Machine-learning estimates for real and hypothetical materials (not simulated directly).

| crystal | symmetry | functional | total (electronic + ionic) dielectric constant |
|---|---|---|---|
| AsSO4F | R3 | ML-r²SCAN | 7.2 |